Estimates from a network trained on simulations for known or invented materials (not first-principles results).

When Sr<sub>2</sub>CaYAuSe<sub>3</sub>S<sub>2</sub> (Pc, no. 7) is calculated with ML-DFT (r2SCAN), the hole mass is 0.8 m_e. When NaRhS<sub>2</sub> (R-3m, no. 166) is calculated with ML-DFT (r2SCAN), the hole mass is 1.8 m_e. When K<sub>2</sub>ZnP<sub>2</sub>O<sub>7</sub> (P4<sub>2</sub>/mnm, no. 136) is calculated with ML-DFT (r2SCAN), the hole mass is 4 m_e. We ran ML-DFT (r2SCAN) on Pb<sub>5</sub>Zr<sub>3</sub>Ru<sub>2</sub>O<sub>15</sub> (R3m, no. 160) and found that its hole mass is 4 m_e. When AgFeSi2O6 (C2/c) is calculated with ML-DFT (r2SCAN), the hole mass is 8 m_e. We ran ML-r²SCAN+rVV10 on BaHgBiSb3S8 (P1) and found that its hole mass is 1.4 m_e. We ran ML-r²SCAN+rVV10 on AgAl9P4Se8 (C2) and found that its hole mass is 1.5 m_e. When C6H10I2N4 (P21/c) is calculated with ML-r²SCAN+rVV10, the hole mass is 4 m_e. When KHg(HF<sub>2</sub>)F<sub>4</sub> (P-1, no. 2) is calculated with ML-DFT (r2SCAN), the hole mass is 8 m_e. When Tl2GaCo3H6F24 (C2) is calculated with ML-r²SCAN+U, the hole mass is 18 m_e. We ran ML-DFT (r2SCAN) on Ca<sub>4</sub>MgZn<sub>3</sub>Ga<sub>4</sub>Si<sub>4</sub>As<sub>4</sub> (R3, no. 146) and found that its hole mass is 0.32 m_e. We ran ML-DFT (r2SCAN) on SmAcBe<sub>2</sub>O<sub>5</sub> (Cc, no. 9) and found that its hole mass is 2.1 m_e. When Ca<sub>7</sub>Cu<sub>5</sub>O<sub>12</sub> (P3m1, no. 156) is calculated with ML-r²SCAN+U, the hole mass is 2.9 m_e. When Si<sub>2</sub>PtO<sub>6</sub> (I-43m, no. 217) is calculated with ML-DFT (r2SCAN), the hole mass is 6 m_e. We ran ML-r²SCAN+rVV10 on C<sub>15</sub>H<sub>13</sub>F<sub>3</sub>O<sub>2</sub>S (P-1, no. 2) and found that its hole mass is 11 m_e. When Ba<sub>4</sub>Bi<sub>2</sub>O (P2<sub>1</sub>/m, no. 11) is calculated with ML-r²SCAN+rVV10, the hole mass is 0.7 m_e.